These calculated values have been blurred a little, so none is exact.

We consider Hf3Ir on amorphous SiO2 (remark: a learned potential made the glass), for which the approximate r2SCAN unrelaxed work of separation is 2.86 J/m².
As for monolayer GaTe on Pt(100), the unrelaxed work of separation with approximate r²SCAN+rVV10 comes out at about 1.27 J/m².
Density functional theory with approximate r²SCAN+rVV10 puts the unrelaxed work of separation for the IrTe2/1L-PtS2 junction at 0.44 J/m².
For reference, the approximate r²SCAN+rVV10 unrelaxed work of separation for monolayer WSe2 on Cr(100) is 1.97 J/m².
Approximate r2SCAN puts the unrelaxed work of separation for Al3Y on amorphous HfO2 (remark: a learned potential made the glass) at about 2.60 J/m².
For the unrelaxed work of separation for the Y(0001)/1L-ZrSe2 junction, the approximate r²SCAN+rVV10 value is 2.11 J/m².
If approximate r²SCAN+rVV10 is used for the 1T-TaSe2/1L-MoSe2 junction, the resulting unrelaxed work of separation is about 0.24 J/m².
In the approximate r²SCAN+rVV10 description of the Pt(111)/1L-SnS junction (remark: the sheet didn't stay whole), the unrelaxed work of separation is 1.86 J/m².
The approximate r²SCAN+rVV10 functional places the unrelaxed work of separation for the V(110)/1L-MoS2 junction (remark: the sheet didn't stay whole) at 2.3 J/m².
Approximate r2SCAN unrelaxed work of separation for crystalline W3HfC4 on amorphous HfO2 with 4.5 O/nm² between them (remark: a learned potential made the glass): 3.36 J/m².
The short answer is that the approximate r2SCAN unrelaxed work of separation for crystalline Zn on amorphous Al2O3 (remark: a learned potential made the glass) is about 1.0 J/m².
Within approximate r²SCAN+rVV10, the unrelaxed work of separation for the CoSi2(110)/1L-GaSe junction comes to about 0.76 J/m².
At the approximate r²SCAN+rVV10 level, the unrelaxed work of separation for the Ti3C2Cl2/1L-α-In2Se3 (octahedral In down) junction is 0.7 J/m².
Property: unrelaxed work of separation; system: the a-HfO2/crystalline MoWC2 interface, with 7 interfacial O atoms per nm² (remark: a learned potential made the glass); approximate r2SCAN value: about 3.4 J/m².
For the a-SiO2/Zn3Hf interface (remark: a learned potential made the glass), the approximate r2SCAN unrelaxed work of separation is 0.8 J/m².
The unrelaxed work of separation that approximate r2SCAN assigns to the a-SiO2/Pd3Ta interface (remark: a learned potential made the glass) is about 0.19 J/m².
We report the approximate r2SCAN unrelaxed work of separation for the a-HfO2/crystalline NbZrN2 interface, with 7 interfacial O atoms per nm² (remark: a learned potential made the glass) as 4.5 J/m².
Estimated unrelaxed work of separation for the a-Al2O3/Mo3Pb interface (remark: a learned potential made the glass) (approximate r2SCAN): about 0.32 J/m².
